Rough figures, taken from calculations and perturbed at random.

The approximate r2SCAN+rVV10 with HSE06 band edges result for the conduction band step from Ca3SiO to AlP of an AlP(110)/Ca3SiO(100) junction is -0.14 eV.
Within the approximate r2SCAN+rVV10 with HSE06 band edges approximation, the conduction band step from Lu2Ti2O7 to SrSe for Fm-3m SrSe(100) on Fd-3m Lu2Ti2O7(100) takes the value 0.30 eV.
In this work, the conduction band step from ZnTe to ZrSiO4 for a ZrSiO4(100)/ZnTe(110) junction at the approximate r2SCAN+rVV10 with HSE06 band edges level is about 0.9 eV.
Based on approximate r2SCAN+rVV10 with HSE06 band edges, the conduction band step from Ag2GeO3 to Si for a Si(110)/Ag2GeO3(001) junction is estimated at about 1.15 eV.
Within approximate r2SCAN+rVV10 with HSE06 band edges, the conduction band step from PbO to YScO3 for an YScO3(110)/PbO(100) junction comes to 2.49 eV.
Within approximate r2SCAN+rVV10 with HSE06 band edges, the conduction band step from LaYO3 to Cu2CdSiTe4 for a Cu2CdSiTe4(110)/LaYO3(100) junction comes to about -3.45 eV.
With approximate r2SCAN+rVV10 with HSE06 band edges, the conduction band step from TaBO4 to CaS for a CaS(100)/TaBO4(110) junction is about 0.84 eV.
